# Surrogate-model predictions for possibly hypothetical materials (not simulated directly)

| crystal | theory | remark | Schottky barrier to the conduction band [eV] |
|---|---|---|---|
| L21 Co2FeSi(111) contact to α-B6O(10-11) | ML-r2SCAN+rVV10 with HSE06 band edges | this method failed a lab check | 1.3 |
| cubic HoTe(100) contact to chalcopyrite ZnSnSb2(110) | ML-r2SCAN+rVV10 with HSE06 band edges | this method failed a lab check; 4f levels left out | 0.3 |